Learned estimates of DFT results (not calculations):

We ran an ML model of a dielectric-dependent hybrid with spin–orbit coupling on the junction between K<sub>x</sub>Ag<sub>1−x</sub>NbO<sub>3</sub> (x = 0.5) and BaTiO<sub>3</sub> on SrTiO<sub>3</sub>(001) (remark: this method failed a lab check) and found that its CBO (BaTiO<sub>3</sub> relative to K<sub>0.5</sub>Ag<sub>0.5</sub>NbO<sub>3</sub>) is 0.47 eV.
When CsCl-type NdHg (111)/tetragonal AgGaSe<sub>2</sub> (101) is calculated with ML-r²SCAN+rVV10 with HSE06 band edges (remark: this method failed a lab check; 4f levels left out), the E<sub>c</sub> − E<sub>F</sub> at the interface is 0.06 eV.
We ran ML-HSE06 with spin–orbit coupling on In0.1875Al0.1875Ga0.625Sb/AlAs0.125Sb0.875 on In0.4375Ga0.5625Sb(001) (remark: this method failed a lab check) and found that its CBO (AlAs<sub>0.125</sub>Sb<sub>0.875</sub> relative to In<sub>0.1875</sub>Al<sub>0.1875</sub>Ga<sub>0.625</sub>Sb) is 0.38 eV.
We ran ML-DFT-r2SCAN on the a-Al<sub>2</sub>O<sub>3</sub>/crystalline CuPt interface (remark: a learned potential made the glass) and found that its unrelaxed W<sub>sep</sub> is 1.12 J/m².
We ran ML-HSE06, on the structure from r²SCANh on V<sub>2</sub>Cd<sub>3</sub>GaH<sub>3</sub>O<sub>9</sub> [P-1, no. 2] and found that its optical dielectric constant ε<sub>∞</sub> calculated with HSE06 is 3.75.
We ran ML-r²SCAN+D4 on Sc<sub>3</sub>TiRuS<sub>8</sub> [C2/m, no. 12] and found that its K<sub>0</sub> is 66 GPa.
We ran ML-r²SCAN+rVV10 on Zn<sub>34</sub>Te<sub>18</sub>Se<sub>48</sub> glass (remark: a learned potential made the glass) and found that its elastic modulus is 28.8 GPa.
When Ba8Ce3Pu2C3N16 [P-1] is calculated with ML-DFT-HSE06, the estimated band gap is 1.31 eV.
When Pb<sub>i</sub> in Pb<sub>2</sub>HgO<sub>2</sub>Cl<sub>2</sub> [C2/m, no. 12] is calculated with ML-r²SCAN with HSE06 band edges (remark: further charges may be stable), the (0/-1) defect level above the top of the valence band is 2.62 eV.
We ran ML-DFT-r2SCAN on the a-Al<sub>2</sub>O<sub>3</sub>/Al<sub>3</sub>Co interface, with 7 interfacial O atoms per nm² (remark: a learned potential made the glass; this method failed a lab check) and found that its Φ<sub>m</sub>,eff is 3.60 eV.
We ran ML-DFT-r2SCAN on Hf3Br2Cl4O3 [P-1] and found that its estimated band gap is 3.89 eV.
When the orthorhombic Ba5Sb4 (001)/rhombohedral BaSnF6 (10-10) heterojunction is calculated with ML-r²SCAN+rVV10 with HSE06 band edges, the VBO (Ba<sub>5</sub>Sb<sub>4</sub> relative to BaSnF<sub>6</sub>) is 6.96 eV.
When Ni<sub>4</sub>Al<sub>6</sub>O<sub>13</sub> [I-43m, no. 217] is calculated with ML-r²SCAN+U, the shear elastic modulus is 48.2 GPa.
We ran ML-DFT-PBEsol on Cu<sub>2</sub>PdSe<sub>2</sub>S<sub>2</sub> [Pcca, no. 54] and found that its formation energy from the elements is -0.20 eV/atom.
When RhHf<sub>2</sub>Ir<sub>2</sub>NiWBiTe [Imm2, no. 44] is calculated with ML-DFT-r2SCAN, the formation energy from the elements is -0.53 eV/atom.
We ran ML-DFT-HSE06 on a (-112) slab of La<sub>2</sub>Sc<sub>7</sub>FeW<sub>9</sub>S<sub>6</sub>O<sub>36</sub> [P-1, no. 2] (from the bulk band edges) and found that its IP is 6.65 eV.
We ran ML-r²SCAN+rVV10 on a (31-2) slab of Sr<sub>3</sub>Cd<sub>2</sub>Ag<sub>4</sub> [C2/m, no. 12] and found that its surface formation energy is 0.73 J/m².
We ran an ML model of a dielectric-dependent hybrid with spin–orbit coupling on LaGa0.75Sc0.25O3/LaScO3 on La0.5Bi0.5ScO3(001) (remark: this method failed a lab check) and found that its CBO (LaScO<sub>3</sub> relative to LaGa<sub>0.75</sub>Sc<sub>0.25</sub>O<sub>3</sub>) is -0.04 eV.
When Sc<sub>6</sub>MnSb<sub>2</sub> [P-62m, no. 189] is calculated with ML-DFT-r2SCAN, the K<sub>0</sub> is 70 GPa.
We ran ML-DFT-HSE06 on Y<sub>3</sub>CoGa<sub>2</sub>O<sub>9</sub> [P-3m1, no. 164] and found that its estimated band gap is 4.26 eV.
We ran ML-r²SCAN+U on Sr<sub>3</sub>Ti<sub>12</sub>Mn<sub>4</sub>Co<sub>11</sub>O<sub>48</sub> [R3, no. 146] and found that its electron effective mass m* is 12.0 m_e.
We ran ML-BEEF-vdW, on RPBE's structures on the (001) surface of Sc2W [I4/mmm] and found that its ΔE_OH* (BEEF-vdW) is -2.04 eV.
When the junction between Ba<sub>x</sub>Ca<sub>1−x</sub>ZrO<sub>3</sub> (x = 0.5) and La<sub>0.5</sub>Bi<sub>0.5</sub>In<sub>0.5</sub>Y<sub>0.5</sub>O<sub>3</sub> on PrScO<sub>3</sub>(001) is calculated with an ML model of a dielectric-dependent hybrid with spin–orbit coupling (remark: this method failed a lab check), the CBO (La<sub>0.5</sub>Bi<sub>0.5</sub>In<sub>0.5</sub>Y<sub>0.5</sub>O<sub>3</sub> relative to Ba<sub>0.5</sub>Ca<sub>0.5</sub>ZrO<sub>3</sub>) is -0.15 eV.
We ran ML-DFT-r2SCAN on MoNi4 on AlAs(110) and found that its γ<sub>int</sub> is 0.92 J/m².